Neural-network predictions

When intermetallic AlTa2Pd9 (I4/mmm) is calculated with ML-r²SCAN, the solar-weighted absorptance of an optically thick sample is 44 %.
We ran ML-r²SCAN on Pt3Pd2Ag3V3Sc (Cmc21) and found that its solar-weighted absorptance of an optically thick sample is 40 %.
We ran ML-r²SCAN on intermetallic Ca2BaAg2 (P4/mbm) and found that its solar-weighted absorptance of an optically thick sample is 35 %.
We ran ML-r²SCAN on Ca2In3Ge2 (C2/m) and found that its solar-weighted absorptance of an optically thick sample is 34 %.